Surrogate-model predictions

crystal, method, remark, work of separation W_sep [J m-2]
TiAl (101) covered by Bi3Se4 (0001), ML-r2SCAN+rVV10, -, 2.08
I-42d AgGaS2(110) on Immm Sr2PdO3(001), ML-r2SCAN+rVV10, -, 0.69
P6/mmm ThIr5(11-21) on P42/mnm GeO2(101), ML-r2SCAN+rVV10, this method failed a lab check: work of separation, 2.42
R-3m Bi(0001) on P6/mmm ZrB2(11-20), ML-r2SCAN+rVV10, -, 1.38
FeNi3 (111) covered by WN (0001), ML-r2SCAN+rVV10, -, 5.43
CaAgP (10-10) covered by BaS3 (101), ML-r2SCAN+rVV10, -, 1.3
I4/mcm W2B(101) on Pnma YCrO3(001), ML-r2SCAN+rVV10, this method failed a lab check: work of separation, 2.95
Fm-3m Al(100) on I-43m Ca4Al6O13(100), ML-r2SCAN+rVV10, this method failed a lab check: work of separation, 0.74
Rb2Se3 (010) covered by Pd3Sn (100), ML-r2SCAN+rVV10, this method failed a lab check: work of separation, 1.39
CdCN2 (01-12) covered by Nb (110), ML-r2SCAN+rVV10, this method failed a lab check: work of separation, 2.82
CaF2 (111) covered by Ti2O (0001), ML-r2SCAN+rVV10, this method failed a lab check: work of separation, 1.03
Y2BiO2 (001) covered by ErMg (111), ML-r2SCAN+rVV10, -, 2.53
ScTaO4 (010) covered by Mo5Si3 (100), ML-r2SCAN+rVV10, this method failed a lab check: work of separation, 1.33
Ba3P4 (110) covered by Ti8C5 (01-12), ML-r2SCAN+rVV10, this method failed a lab check: work of separation, 1.81
LiC (011) covered by Hf3Te2 (001), ML-r2SCAN+rVV10, this method failed a lab check: work of separation, 0.33
Ir(111) on V-ended V3Si(111) (A15 structure), ML-r2SCAN+rVV10, "this method has passed no lab check, and failed one on pairs that react", 5.44
GaP (110) covered by Co2AlSi2 (01-11), ML-r2SCAN+rVV10, this method failed a lab check: work of separation, 1.51
FeSi (110) covered by hexagonal BN (0001), ML-r2SCAN+rVV10, -, 0.37
FeNi3 (111) covered by CoSi2 (111), ML-r2SCAN+rVV10, -, 3.99
P63/mcm Zr5Al3C(10-10) on F-43m GaP(100), ML-r2SCAN+rVV10, this method failed a lab check: work of separation, 2.54
TaAs (101) covered by Ru2Si (001), ML-r2SCAN+rVV10, -, 3.87
Ce (001) deposited on AlN (11−20), ML-r2SCAN+rVV10, this method failed its lab check, 2.17
P42/mnm GeO2(100) on R3m CsGeI3(11-20), ML-r2SCAN+rVV10, -, 0.3
Pt2Si (101) covered by Fe3Al (110), ML-r2SCAN+rVV10, -, 3.32
Fdd2 PdF4(100) on P42/mnm ZnF2(101), ML-r2SCAN+rVV10, -, 1.03
SrBiO3 (010) covered by ZnTe (110), ML-r2SCAN+rVV10, -, 1.11
hexagonal NbN (10-10) covered by Sr (10-11), ML-r2SCAN+rVV10, -, 2.14
P-6m2 WN(10-12) on Fm-3m Ca(111), ML-r2SCAN+rVV10, -, 2.53
ZrRh3 (100) covered by Ba3SnO (110), ML-r2SCAN+rVV10, -, 2
OsP2 (001) covered by YB6 (111), ML-r2SCAN+rVV10, this method failed a lab check: work of separation, 2.53
Nb5N6 (0001) covered by WN (0001), ML-r2SCAN+rVV10, -, 3.8
WC (11-20) covered by YbIn (110), ML-r2SCAN+rVV10, -, 3.3